Neural-network predictions.

We ran ML-r2SCAN with HSE06 band edges on S on Si's site in Ag2SiS3 in P21/c (remark: further charges may be stable) and found that its transition level above valence band (0/-1) is 1.1 eV.
We ran ML-r2SCAN with HSE06's shift on Al0.4Hf0.34Ti0.17Sr0.09Ox glass (remark: a learned potential made the glass; this method failed a lab check) and found that its estimated Tauc gap is 4.4 eV.
We ran ML-r²SCAN on Fe3NiPtW3 in Pm-3n, No. 223 and found that its resistivity at 300 K is 57 μΩ cm.
We ran ML-r2SCAN on a learned potential's paths on vacancy-mediated Sc self-diffusion in scandia in Pbcn, No. 60 (ion charge: 3, path: the easiest) and found that its migration barrier is 2.1 eV.
When Ir2Sc4Zn in R-3m, No. 166 is calculated with ML-r²SCAN, the shear modulus is 39 GPa.
We ran ML-r2SCAN+rVV10 with HSE06 band edges on VSe2/ML MoSSe (S side down) (remark: this method failed a lab check) and found that its electron barrier is 0.8 eV.
We ran ML-r²SCAN on CoCuGe2Ni in Pmma, No. 51 and found that its shear modulus is 79 GPa.
We ran ML-r²SCAN on AgAuCaGa2 in Imm2, No. 44 and found that its plasma frequency is 5.9 eV.
We ran ML-r²SCAN on Ge2VZr2 in P4/mbm, No. 127 and found that its energy of formation is -0.8 eV per atom.
We ran ML-r2SCAN with HSE06 band edges on F_S in CaP2PdS7 in Imma, No. 74 (remark: further charges may be stable) and found that its transition level above valence band (+1/0) is 0.8 eV.
We ran ML-r²SCAN on BiO4ThY2 in P4/mmm, No. 123 and found that its shear modulus is 43 GPa.
When BBa3O12V3 in P-1, No. 2 (300 K) is calculated with ML-r²SCAN, the isotopically pure lattice thermal conductivity is 1.1 W/(m K).